Formula  Symmetry  Functional  me* (∥ ab) [mₑ]
RbPuCaCl6  P312  ML-r2SCAN+U+rVV10  41
FrPtIO6  P312  ML-r2SCAN meta-GGA  1.60
K2InGaF6  R-3  ML-r2SCAN meta-GGA  0.80
MgSb2Te4  R-3m  ML-r2SCAN+rVV10  0.196
Ti3Pt4Ge4  I-42m  ML-r2SCAN meta-GGA  0.91
RbTlAg2F6  R3  ML-r2SCAN meta-GGA  0.56
B2ZnFeO6  R3  ML-r2SCAN+U  3.7
RbCaBiBr6  P312  ML-r2SCAN+rVV10  1.40
K2Rh(AsO4)2  P-3  ML-r2SCAN+U  10.8
CrSeI  P3m1  ML-r2SCAN+rVV10  0.97
Na5YW4O16  I41/a  ML-r2SCAN meta-GGA  4.3
Ag4TiSe4  I-42m  ML-r2SCAN+rVV10  1.33
Cs2GeCl2H4  I4/mmm  ML-r2SCAN+rVV10  0.51
MgBi2O4  P42/mbc  ML-r2SCAN+U  0.99
SrAg2S2  I4/mmm  ML-r2SCAN meta-GGA  0.250
KMgSb  P4/nmm  ML-r2SCAN+rVV10  0.279